Surrogate-model predictions.

| Crystal | Space group | Method | Remark | Result |
|---|---|---|---|---|
| K3TaTe2Se2 | Fmm2 | ML-r²SCAN+rVV10 | - | static dielectric constant 7.5 |
| Cc Cu2GeSe3 (010)/Pnma SrCaSn (001) | - | ML-r²SCAN+rVV10 with HSE06 band edges | - | hole barrier from Cu2GeSe3 into SrCaSn -0.56 eV |
| La0.5Bi0.5Al0.75Sc0.25O3/La0.5Bi0.5ScO3 on Sr0.5Ca0.5ZrO3(001) | - | an ML model of a dielectric-dependent hybrid+SOC | this method failed a lab check | electron barrier from La0.5Bi0.5Al0.75Sc0.25O3 into La0.5Bi0.5ScO3 0.22 eV |
| a-SiO2/a-HfO2 interface with Te–W oxide interlayer (cation ratio 75:25) | - | ML-r2SCAN meta-GGA | a learned potential made the glass; this method failed a lab check; the HfO2 is largely crystalline | change in threshold voltage -0.840 V |